Predictions of a model fitted to DFT for real and hypothetical materials (not first-principles results)

We ran ML-r²SCAN+rVV10 with HSE06 band edges on the tetragonal Ga2AsP (100) [zincblende (110)]/cubic CuI (110) interface and found that its valence-band edge of Ga2AsP above that of CuI is 0.2 eV.